This document contains no calculations or measurements, only machine-learned estimates of what each named method would give. Some random noise has been added.

Result for the defect in Ge made by adding one H atom in an interstitial position to the vacancy-dopant cluster S3V, ML-predicted HSE06 hybrid DFT level, interstitial detachment energy (cost of moving the added interstitial far from the cluster, all species neutral): 2.10 eV.
System: a complex of a Ba substitutional and a N substitutional in Ge; functional: ML-predicted HSE06 hybrid DFT; E_bind (positive = bound) for neutral pair from neutral constituents: about 2.6 eV.
ML-predicted HSE06 hybrid DFT binding energy Eb for neutral pair from neutral constituents (energy released on pairing) for a complex of a vanadium substitutional on Si and a Hf interstitial in zinc-blende SiGe (F4̄3m, ordered alloy phase): 1.5 eV.
In ML-predicted HSE06 hybrid DFT, the total binding energy associated with a vacancy with three In and one Bi on neighbouring lattice sites in diamond cubic Si (No. 227) (remark: all defects neutral) is 6.6 eV.
The ML-predicted HSE06 hybrid DFT number for the E_b for neutral defects (> 0 is attractive) of a nitrogen–bismuth defect pair (Nᵢ–Bi_{Si}) in zinc-blende SiGe (F4̄3m, ordered arrangement of the alloy atoms) is about 0.97 eV.
If ML-predicted HSE06 hybrid DFT is used for a single Ta interstitial bound to a vacancy whose nearest neighbours include three Sn in Si (silicon), the resulting interstitial trapping energy (energy before capture minus energy after, neutral charge states throughout) is 2.3 eV.
[ML-predicted HSE06 hybrid DFT] The pairing energy (energy cost of separating the pair) for neutral defects for the Be–La complex (Be_Si–La_Si) in diamond cubic silicon is 2.21 eV.
When a cluster of two Se and two N substituted next to a vacancy in germanium (Ge) (remark: all defects neutral) is treated with ML-predicted HSE06 hybrid DFT, the total cluster binding energy is 8.2 eV.
System: an interstitial N atom attached to a vacancy with two P on neighbouring lattice sites in diamond-cubic germanium (Fd3̄m, No. 227); functional: ML-predicted HSE06 hybrid DFT; incremental binding energy (separate cluster and interstitial minus the combined complex, all neutral): 2.33 eV.
Method: ML-predicted HSE06 hybrid DFT; property: pair binding energy (neutral pair from neutral constituents, positive if bound); structure: a complex of a H substitutional and an interstitial Ag atom in Ge; value: 2.6 eV.
Property: binding energy for neutral pair from neutral constituents (positive means attraction); system: the Be–B complex (Be_Si–B_i) in diamond cubic silicon; ML-predicted HSE06 hybrid DFT value: 3.8 eV.
Using ML-predicted HSE06 hybrid DFT, we find that the binding energy Eb (positive = bound) for neutral pair from neutral constituents for Na on a lattice site paired with Y on a lattice site (Na_Ge–Y_Ge) in diamond-cubic Ge (Fd-3m) is 2.7 eV.
For F_i-Fe_i in diamond cubic Si, ML-predicted HSE06 hybrid DFT gives the association energy (neutral defects, energy cost of separating the pair) as 0.98 eV.
For the Au interstitial attached to the vacancy-dopant cluster InV in Si, the ML-predicted HSE06 hybrid DFT neutral-interstitial binding energy is 4.6 eV.
Question: For a vacancy decorated with one P and one Al on adjacent substitutional sites in diamond-cubic Ge (Fd-3m), what is the total complex binding energy (summed formation energies of the neutral constituents minus that of the neutral cluster) in ML-predicted HSE06 hybrid DFT? Answer: 2.6 eV.
The short answer is that the ML-predicted HSE06 hybrid DFT E<sub>bind</sub> (positive means attraction) for neutral defects for the Ta<sub>i</sub>–As<sub>Ge</sub> complex in diamond-cubic Ge is about 0.4 eV.
